crystal, functional, ρ_mass [g/cm^3]
amorphous Si70Sc30 oxide, an ML model of a learned potential, 2.56
amorphous 50.3MgO·17Y₂O₃·23.4SiO₂·9.4TiO₂, an ML model of a learned potential, 3.76
amorphous Si96Y4 oxide, an ML model of a learned potential, 2.28
amorphous As18Ta19Ge3Te25Se35, an ML model of a learned potential, 5.20